{"formula": "orthorhombic Ba3O(BO3)F", "sg": "Pbcm, #57", "xc": "ML-r2SCAN+rVV10", "bulk modulus [GPa]": 74}